Surrogate-model predictions

Crystal	Functional	Remark	Work of separation [J/m^2]
Cu2SnTe3(121) [Imm2]/Cu2GeTe3(121) [Imm2]	ML-predicted r2SCAN+rVV10	-	1.1
CoPt(001) [P4/mmm]/TaRuSb(110) [F-43m]	ML-predicted r2SCAN+rVV10	this method failed a lab check: work of separation	3.9
InI(010) [Cmcm]/Ca3SnO(110) [Pm-3m]	ML-predicted r2SCAN+rVV10	-	0.8
TaSi2(0001) [P6422]/RuAl(111) [Pm-3m]	ML-predicted r2SCAN+rVV10	-	5.3
Ta2C(0001) [P-3m1]/V5Si3(101) [I4/mcm]	ML-predicted r2SCAN+rVV10	-	4.9
Na2Se(111) [Fm-3m]/CdSe(110) [F-43m]	ML-predicted r2SCAN+rVV10	-	0.4
PdTe(10-10) [P63/mmc]/MgGeAs2(110) [I-42d]	ML-predicted r2SCAN+rVV10	this method failed a lab check: work of separation	0.9
Co(0001) on B-ended ScB2(11−21) (aluminium diboride structure)	ML-predicted r2SCAN+rVV10	this method has passed no lab check, and failed one on pairs that react	4.6
IrGe4(10-11) [P3121]/ZrN(100) [Fm-3m]	ML-predicted r2SCAN+rVV10	-	1.9
CuZn(110) on top of C(001) (diamond structure)	ML-predicted r2SCAN+rVV10	this method failed its lab check	2.9
YSb(100) [Fm-3m]/Cu2CdSiTe4(001) [I-42m]	ML-predicted r2SCAN+rVV10	this method failed a lab check: work of separation	1
Pm-3m TiRu(111) on P63/mmc Na3P(10-10)	ML-predicted r2SCAN+rVV10	this method failed a lab check: work of separation	1.6